Estimates from a network trained on simulations.

| compound | theory | remark | static dielectric constant |
|---|---|---|---|
| amorphous In72B24Ba4 oxynitride with 34% N | ML-r²SCAN | a learned potential made the glass | 17.1 |
| amorphous zirconium hafnium silicon oxide (Hf/(Zr+Hf+Si) = 0.22, Si/(Zr+Hf+Si) = 0.13) | ML-r²SCAN | a learned potential made the glass | 19.6 |
| amorphous Hf43Sr33Ni24 oxide | ML-r²SCAN | a learned potential made the glass | 15.2 |
| amorphous Hf36Bi33N31 oxide | ML-r²SCAN | a learned potential made the glass | 19.2 |
| a-GeHfAlOx (Ge:Hf:Al = 37:32:31) | ML-r²SCAN | a learned potential made the glass | 11.2 |
| amorphous S84Li12Nb4 oxide | ML-r²SCAN | a learned potential made the glass | 6.65 |
| a-AlSiPOx (Al:Si:P = 62:34:4) | ML-r²SCAN | a learned potential made the glass | 6.33 |
| a-WSiOx (W:Si = 68:32) | ML-r²SCAN | a learned potential made the glass | 8.0 |
| amorphous As10Se55Te35 | ML-r²SCAN | a learned potential made the glass | 20.2 |
| a-Hf–H (45 at.% Hf and 55 at.% H, 1.797 g/cm3) | ML-r²SCAN | a learned potential made the glass | 14.9 |
| amorphous Co63Si30Ba7 oxide | ML-r²SCAN | a learned potential made the glass | 9.7 |
| a-InZnAlSnOx (In:Zn:Al:Sn = 33:29:21:17) | ML-r²SCAN | a learned potential made the glass | 13.7 |
| a-ZrLaYOx (Zr:La:Y = 76:14:10) | ML-r²SCAN | a learned potential made the glass | 23.7 |
| a-Si–As–Te (33 at.% Si, 45 at.% As and 22 at.% Te) | ML-r²SCAN | a learned potential made the glass | 13.8 |
| a-GeZrYOx (Ge:Zr:Y = 70:21:9) | ML-r²SCAN | a learned potential made the glass | 10.2 |
| amorphous In52Zn25Sn23 oxide | ML-r²SCAN | a learned potential made the glass | 15.5 |